# Predictions of a model fitted to DFT for known or invented materials (not first-principles results)

[ML-r2SCAN+rVV10] CuGe2SiSbTe in P3m1, (0001) surface: surface energy per unit area = 0.55 J/m^2
[ML-r²SCAN] IrPdV2 in C2/m: bulk modulus B = 219 GPa